## La₂SiO₄Te (Pbcm, no. 57)
ML-HSE06 results
estimated band gap: 3.15 eV

## Ba8La15AsO32 (R-3m)
ML-HSE06 results
estimated band gap: 3.68 eV